# Neural-network predictions (not calculations)

Compound  Symmetry  System  Method  Remark  Result
ordered CuIn0.5Al0.5S2  I-4, No. 82  bismuth replacing indium (Bi_In)  ML-HSE  further charges may be stable  donor level (+/0) above Ev 0.49 eV
Te6H3ClF5N  P-1, No. 2  -  ML-r²SCAN+rVV10  -  effective mass of holes 1.76 m_0